Surrogate-model predictions

Ag(001) on HfO2(001) (tetragonal zirconia structure) / ML-estimated r2SCAN+rVV10 (remark: this method failed a lab check: a work of adhesion's change between two substrates) / interfacial work of separation: 0.69 J/m²